These calculated values have been blurred a little, so none is exact.

The approximate HSE06 value of the trap depth Ec − Et (-/2-) for Mg on Al's site next to N on O's site in rhombohedral LaAlO3 (R-3c) is 3.14 eV.
Note on the scandium-lanthanum pair (ScHf–LaHf) in monoclinic HfZrO₄ (hafnium zirconate) (Pc, an ordered alloy) (remark: the host may rearrange around La_Hf–Sc_Hf(+1); the host may rearrange around La_Hf–Sc_Hf(0)): trap level Et − Ev (+/0) with approximate PBE0 is 1.1 eV.
This section concerns a Ga₀.₅Al₀.₅As/In₀.₃₁₂₅Al₀.₆₈₇₅As₀.₇₅P₀.₂₅ heterostructure on GaAs(001), whose band offset VBM(first layer) − VBM(second layer) in approximate HSE06+SOC is 0.14 eV.
For the upper limit on E_mig for (0 0 1) in-plane diffusion for interstitial antimony diffusion in ordered zinc blende GaInAs₂ (charge state +1) (remark: The search reached its limit of time before it had tried every likely hop, so a lower path is likelier than usual), the approximate r2SCAN value is about 1.4 eV.
